Rough figures, taken from calculations and perturbed at random

SnO (P4/nmm), N migration by the vacancy mechanism, tetragonal, on O's site, paired with a vacancy of O, charge +1 | approximate r2SCAN | migration barrier (within the (0 0 1) plane): 0.65 eV
Si3N4 (P63/m), 0 state of diffusing Pt interstitials, β-phase | approximate r2SCAN | kinetic barrier to long-range diffusion (along [0 0 1]): 0.76 eV
CdTe (F-43m), Ta atom at an interstitial site in charge state +2, zinc-blende, unpaired electrons: 3 | approximate r2SCAN (remark: The search reached its limit of time before it had tried every likely hop, so a lower path is likelier than usual; If the spin changes on the way, to 1 unpaired electrons, the barrier in r2SCAN could be as low as 0.87 eV) | migration enthalpy (in all three dimensions): 1.47 eV
β-Ga2O3, N_O + V_O complex in charge state +1 | approximate HSE06 | rate-limiting migration barrier (along [0 1 0]): 2.51 eV
Si2N2O (Cmc21), migration of interstitial F, orthorhombic, charge -1 | approximate HSE06 | migration enthalpy (along [0 0 1]): 0.73 eV
BN, Cr atom at an interstitial site carrying total charge 0, zinc-blende | approximate r2SCAN (remark: At the highest saddle the closed shell isn't the lowest electronic state) | long-range migration barrier (in all three dimensions): 4.37 eV
ZnTe, interstitially diffusing Sb carrying total charge +1, zinc-blende | approximate HSE06 | migration barrier (in all three dimensions): 0.33 eV
InGaZnO4, Ti interstitial [+4], ordered crystalline | approximate r2SCAN (remark: In r2SCAN a form with the displaced host atom further from the guest, or the host further rearranged, lies up to 0.9 eV below the lowest compact form) | hopping barrier for long-range diffusion (along [0 1 0]): 1.76 eV
SnO2 (P42/mnm), Pt migration by the interstitial mechanism, rutile, charge +2 | approximate HSE06 | migration barrier (along [0 0 1]): 0.67 eV
CaF2 (Fm-3m), interstitial Zr atoms, q = +2, fluorite-type, unpaired electrons: 2 | approximate r2SCAN (remark: r2SCAN's barrier changed by -0.58 eV from the smaller supercell to the larger, so it may not be converged in the cell's size; The lowest form's or the saddle's largest moves, in the smaller cell and then in HSE06, add up to over 0.8 Å, so HSE06's value is less sure) | migration barrier (in all three dimensions): 3.34 eV
Y2O3, Ti on the Y site paired with a Y vacancy in charge state -2, bixbyite | approximate r2SCAN | diffusion barrier (in all three dimensions): 3.13 eV
HfO2 (Pca21), interstitial As diffusion, polar orthorhombic, charge -1 | approximate r2SCAN | energy barrier for diffusion (excluding formation) (along [1 0 0]): 0.89 eV